cubic LaRh₂(100)/MoSi2-type OsAl₂(001) junction / ML-r2SCAN+rVV10 (remark: this method failed a lab check) / work of separation per unit area: 3.6 J/m²
monoclinic Ga₂Se₂S [Cc, no. 9] / ML-r2SCAN+rVV10 (remark: without LO-TO splitting) / ω_max(Γ): 376 cm-1
Sr11Ca3 [Immm] / ML-r²SCAN / estimated band gap: 0.0 eV
tantalum nitride (101̄0) (P6̄m2)/perovskite yttrium chromite (100) / ML-r2SCAN+rVV10 with HSE06 band edges (remark: this method failed a lab check) / φBn: 2.0 eV
tetragonal Rh₂CuAl₃ [P4̄m2, no. 115] / ML-r²SCAN / ΔHf: -0.8 eV per atom
trigonal YSc₅Mo₆O₂₈ [P3m1, no. 156] / ML-r²SCAN (remark: without LO-TO splitting) / ω_max(Γ): 1024 cm-1
Nb₀.₅₅Te₀.₄₅O₂.₂₇₅ glass / ML-r2SCAN+rVV10 (remark: a learned potential made the glass) / ΔE_form: -2.1 eV per atom
monoclinic TlGaSe₃ [P2₁/c, no. 14] / ML-r2SCAN+rVV10 / bulk elastic modulus: 21 GPa
triclinic MgAlGa₃GeP₆ [P1̄, no. 2] / ML-r²SCAN / εs: 11
Mo3Ga on InAlP2(001) / ML-r²SCAN / interface energy E_int: 0.9 J/m²
cubic Tm₂Co₆B [Fm3̄m, no. 225], (110)-oriented surface / ML-r²SCAN / work function φ: 3.9 eV
orthorhombic PtGeAl [Pnma, no. 62] / ML-r²SCAN / estimated band gap: 0.0 eV
Y5AlSi2 [I4mm] / ML-PBEsol / electrical resistivity at 300 K: 131 micro-ohm cm
purple plague contact to boron arsenide (001) / ML-r²SCAN / interface energy E_int: 1.0 J/m²
wurtzite-stannite Cu₂ZnSiS₄ / ML-r2SCAN, quasi-harmonic to first order / αV/3 at 300 K (r2SCAN): 10 ppm/K
PbPt4Rh3O8 [R-3m] / ML-r²SCAN / bulk elastic modulus: 184 GPa